Estimated by a model fitted to DFT

monoclinic HfO2, Te atom occupying an O site beside C at a Hf site by estimated HSE06 → pair binding energy at total charge -2 2.77 eV
wurtzite GaN, F_N substitution paired with a Hf atom occupying a Ga site by surrogate HSE06 → binding energy for F_N(+2) + Hf_Ga(+1) → F_N–Hf_Ga(+3) -1.07 eV
baddeleyite (ZrO2), Ba_Zr substitutional defect adjacent to Ga occupying one Zr site by surrogate HSE06 (remark: shallow levels aren't counted) → 0/-1 thermodynamic level (from VBM) 0.84 eV
diamond cubic Si, Pd_Si-Na_i pair by ML-HSE06 → charge-conserving binding energy for Pd_Si(0) + Na_i(+1) → Pd_Si–Na_i(+1) 0.24 eV
3C-SiC, complex of a P atom occupying a Si site and interstitial Cl by surrogate HSE06 → binding energy (positive if they attract) (P_Si(+1) + Cl_i(-1) → P_Si–Cl_i(0)) 0.64 eV
Ga2O3, interstitial B atoms with charge +1, β-phase by estimated r2SCAN → migration barrier 1.27 eV
Al2O3, mobile interstitial Fe in the +2 charge state, θ-phase by ML-estimated r2SCAN → long-range migration barrier 0.58 eV
α-quartz GeO2, single Ga atom replacing Ge paired with the S_O substitutional defect at nearest-neighbour distance by ML-predicted HSE06 → pair binding energy (Ga_Ge(+1) + S_O(+2) → Ga_Ge–S_O(+3)) 3.35 eV